Machine-learning estimates, not calculations

| formula | symmetry | case | method | result |
|---|---|---|---|---|
| wurtzite GaN | - | substitutional Be on the Ga site in the first coordination shell of Re on the Ga sublattice | ML-predicted HSE06 | binding energy for E_F pinned at mid-gap 1.05 eV |
| HfZrO4 | Pc | C on the O site next to a Ta_Zr substitution, an ordered alloy | ML-estimated HSE06 | association energy for C_O(+6) + Ta_Zr(+1) → C_O–Ta_Zr(+7) -0.55 eV |